Machine-learning estimates, not calculations

We ran surrogate r2SCAN+rVV10 on Ca2SnO4(010) [Pbam] covered by AlAs(110) [F-43m] and found that its interface separation energy is 2.18 J m⁻².